compound; method; remark; density (d) [g/cm³]
a-S-Sb-Ge (25 at.% Sb and 10 at.% Ge, balance S); ML-r2SCAN+rVV10; a learned potential made the glass; 3.5